These notes report only estimates from a machine-learned model of what the named methods would give, not calculations or measurements. Some random noise has been added.

Here the dopant segregation energy (positive if the dopant prefers the semiconductor interior to every interface site) for an extra H atom between lattice sites where TiSi2 meets Ge(111) (remark: an idealized interface) is given by ML-estimated r2SCAN as -1.2 eV.
Density functional theory with ML-estimated HSE06 puts the attachment energy (one extra neutral interstitial joining a neutral cluster, positive if bound) for germanium containing an interstitial Cu atom attached to a vacant site bordered by one Be in substitutional positions at 3.3 eV.
The predicted pairing energy (isolated neutral defects minus neutral pair, positive if bound) for substitutional As on the Ti site and the As_O substitutional defect side by side in rutile TiO2, using ML-estimated HSE06, is 1.64 eV.
Applied to a single Zr interstitial at the interface between Cd and Si(001) (remark: an idealized interface), ML-estimated r2SCAN gives the interfacial segregation energy as -1.5 eV.
ML-estimated HSE06 predicts the interstitial trapping energy (energy before capture minus energy after, neutral charge states throughout) for the vacancy-centred Sb3V cluster in germanium after capturing a single Li interstitial to be 1.13 eV.
We consider an interface between amorphous Y0.8Al0.2O1.5 and Si(001) containing Sc at an interstitial site (remark: an idealized interface; a learned potential made the glass), for which the ML-estimated r2SCAN segregation energy per dopant atom is -3.6 eV.
Using ML-estimated HSE06, we find that the neutral-pair binding energy (positive when the pair is more stable than its separate neutral parts) for a single Mn atom replacing Ge paired with one Se atom in place of a host Ge atom at nearest-neighbour distance in germanium is 2.2 eV.
The value we adopt for the ML-estimated HSE06 binding energy (neutral pair relative to its separate neutral parts, positive if bound) of the nearest-neighbour pair of the N_i defect and Co on the Ge sublattice in SiGe, ordered as zinc blende (the real alloy is random) is about 1.62 eV.
Modelling the Au(001)-on-TaN-ended Ta2N(10-11) (ε-Fe2N structure) interface carrying 3.5e14 atoms/cm² of Cl (remark: not checked against measurements) with ML-estimated r2SCAN, one finds that the work of adhesion (energy per area to part the interface into relaxed surfaces, leaving the impurity where the energy is lower) is about 0.6 J/m2.
This section concerns the first-neighbour pair formed by C at a site normally held by Si and the Sc_i defect in SiGe, ordered as zinc blende (the real alloy is random), whose neutral binding energy (referenced to the two isolated neutral defects, positive if pairing is favoured) in ML-estimated HSE06 is about 0.61 eV.
